Q: What does ML-r2SCAN give for the (100) surface of AcCo2Sn2 (P4/nmm)?
A: The work function is 3.9 eV.

Task: estimate the ML-r2SCAN result for amorphous Ti13Si11.6La5.6Y4.9O64.9 (remark: a learned potential made the glass).
Answer: dielectric constant κ (static) 16

Q: What does ML-r2SCAN give for Ni2ZrSc2 (P4/mbm)?
A: The shear modulus μ is 25 GPa.

Q: What does ML-r2SCAN give for the (001) facet of NiTa3 (P42/n)?
A: The work function is 4.4 eV.

Task: estimate the ML-r2SCAN result for AgInO(AsO4) (Pbca).
Answer: high-frequency dielectric constant ε_∞ 4.9

Task: estimate the ML-r2SCAN result for the (20-1) surface of Sc5DyAs4 (C2/m).
Answer: specific surface energy 1.1 J m⁻²

Task: estimate the ML-r2SCAN result for In2RuTa3C (Fd-3m).
Answer: plasma frequency 2.2 eV

Q: What does ML-r2SCAN give for Mn3Fe9Si4 (Amm2)?
A: The formation energy from the elements is -0.2 eV per atom.

Q: What does ML-r2SCAN+rVV10 give for the Rh(110)–monolayer SnSe interface?
A: The work of separation without relaxation is 3.9 J m⁻².

Q: What does ML-r2SCAN+D3 give for amorphous As9Ge18Te54S19 (remark: a learned potential made the glass)?
A: The predicted E_gap (excl. tail states) is 1.1 eV.

Task: estimate the ML-r2SCAN result for the (10-11) facet of TlTa2C (P63/mmc).
Answer: specific surface energy 1.7 J m⁻²

Task: estimate the ML-r2SCAN with HSE06 band edges result for Sn on Zn's site in Zn2SnSiAs4 (I-4) (in the growth that favours it most) (remark: further charges may be stable).
Answer: defect formation energy with E_F halfway between the VBM and CBM 1.0 eV

Task: estimate the ML-HSE06 with spin–orbit coupling result for the In0.1875Ga0.8125As0.1875P0.8125/In0.625Al0.125Ga0.25As0.0625P0.9375 interface, strained to InP (001) (remark: this method failed a lab check).
Answer: ΔE_v (In0.1875Ga0.8125As0.1875P0.8125 relative to In0.625Al0.125Ga0.25As0.0625P0.9375) 0.3 eV

Q: What does ML-r2SCAN give for the (101) facet of Ga2BeSiAs4 (I-42m)?
A: The ΔE_OH* (r2SCAN) is -1.0 eV.

Task: estimate the ML-r2SCAN+rVV10 with HSE06 band edges result for Sb_Se in Re3Rb2Se6 (I41/a) (in the growth that favours it most) (remark: further charges may be stable).
Answer: defect formation energy with E_F halfway between the VBM and CBM 1.1 eV

Q: What does ML-r2SCAN give for the (010) facet of Al2Cs2OSe3 (P-1)?
A: The IP is 4.4 eV.

Q: What does ML-r2SCAN with HSE06 band edges give for interstitial H in BaO (P63/mmc) (in the growth that favours it most) (remark: further charges may be stable)?
A: The defect formation energy with E_F halfway between the VBM and CBM is 0.7 eV.

Task: estimate the ML-r2SCAN+rVV10 result for Ca5Ge6O17·6H2O (Cm).
Answer: predicted bandgap 4.3 eV

Task: estimate the ML-r2SCAN+rVV10 result for Ba2GeTe (Cmcm).
Answer: bulk modulus B_0 31 GPa

Q: What does ML-RPBE give for the (20-21) surface of Cs2Ba (P63/mmc)?
A: The RPBE ΔE_ads(*H) is -0.2 eV.

Task: estimate the ML-r2SCAN+U result for CrLiHgO4 (Imma).
Answer: hole effective mass 4 m_0

Task: estimate the ML-r2SCAN result for Ba7BeZn3Ga10B (Cmcm).
Answer: shear modulus μ 25 GPa

Q: What does an ML model of a dielectric-dependent hybrid with spin–orbit coupling give for β-Al1.25Ga0.75O3/β-Al0.75Ga1.25O3 on β-Al1.5Ga0.5O3(−201) (remark: this method failed a lab check)?
A: The ΔE_c (β-Al0.75Ga1.25O3 relative to β-Al1.25Ga0.75O3) is -0.5 eV.

Q: What does ML-r2SCAN give for MoZnCa2N4 (I-42m)?
A: The static k value is 15.